compound & symmetry & system & theory & remark & result \\
\hline
C17H15N3P2 & P-1 & - & ML-r2SCAN+rVV10 & - & predicted band gap 3.11 eV \\
a-(HfO2)0.953(Al2O3)0.026(La2O3)0.021 & - & - & ML-r2SCAN with HSE06's shift & a learned potential made the glass; this method failed a lab check & predicted Tauc gap 5.51 eV \\
CsMgF3 & No. 12 & - & ML-r2SCAN+U and HSE06 & - & electronic permittivity 2.12 \\
Ag2HgGeS4 & No. 121 & antisite silver on the mercury sublattice, in the growth regime where the defect forms most readily & ML-r2SCAN with HSE06 band edges & further charges may be stable & formation energy with Fermi level in mid gap 0.21 eV \\